Estimates from a network trained on simulations for known or invented materials (not first-principles results):

[ML-r2SCAN] Al-In-Pd-Rh compound Al3In3Pd3Rh [Pmc21]: bulk modulus K = 125 GPa
[ML-r2SCAN] CrTi2Ge2TaN8 [P2221]: bulk modulus K = 237 GPa
[ML-r2SCAN] Sr2Mg8GeSb3 [P4/mmm]: bulk modulus K = 40.8 GPa
[ML-r2SCAN] Rh13Ir4Ga2V5Mg10 [P-3m1]: bulk modulus K = 181 GPa
[ML-r2SCAN+U] Fe5Zn3V12Ti3O42 [P-1]: bulk modulus K = 109 GPa
[ML-r2SCAN] yttrium aluminum germanide Y3Al2Ge4 [C2/m]: bulk modulus K = 79 GPa
[ML-r2SCAN] manganese titanium oxide MnTi7O16 [Pmm2]: bulk modulus K = 203 GPa
[ML-r2SCAN] SnMgCu2Te3Se [Cm]: bulk modulus K = 49.9 GPa
[ML-r2SCAN] zirconium boride ZrB2 [P6/mmm]: bulk modulus K = 246 GPa
[ML-PBEsol] Sr4Ga6Cu3Ge3Mo2 [Fmmm]: bulk modulus K = 74 GPa
[ML-r2SCAN+U] barium zinc iron oxide Ba2Zn2Fe11O20 [Pmm2]: bulk modulus K = 132 GPa
[ML-r2SCAN] Ni-Rh-Zn compound NiRhZn2 [Fm-3m]: bulk modulus K = 184 GPa
[ML-r2SCAN+rVV10] Ni(HSeO3)2·2H2O [P21/c]: bulk modulus K = 34.1 GPa
[ML-r2SCAN+rVV10] ordered Zn0.6Cd0.4Ir2S4 [Fd-3m]: bulk modulus K = 127 GPa
[ML-r2SCAN+rVV10] BiAgGeTe3 [Imm2]: bulk modulus K = 47.5 GPa
[ML-r2SCAN+rVV10] indium bismuth phosphide In4BiP3 [Amm2]: bulk modulus K = 58 GPa